Estimates, from a fitted model

Columns: ML-estimated formation enthalpy [eV/atom]; ML-estimated average atomic volume [Å³ per atom]
Th$_5$Si$_3$ (thorium silicide), -0.72 26
Pu3P4, -1.26 21
NiSbTh, -0.96 23
PaO$_4$ (protactinium oxide), -3.06 13.6
PoGe (F-43m), -0.12 29
UH8PbO8, -1.47 10.9
Er-Np compound ErNp, -0.04 26
Th-Pt compound ThPt$_3$, -1.05 18.4
ThBi$_2$O$_5$ (thorium bismuth oxide), -2.30 15.9
SrPuO3, -3.45 15.5
NaPaO$_3$ (sodium protactinium oxide), -3.34 14.6
UGe$_2$O$_6$, -2.56 12.4
ThCo2, -0.25 16.5
NpCrO$_4$ (neptunium chromium oxide), -2.97 11.7
SrPuS$_3$ (strontium plutonium sulfide) (#62), -2.12 25
Th-Pt compound Th$_3$Pt$_4$, -1.24 22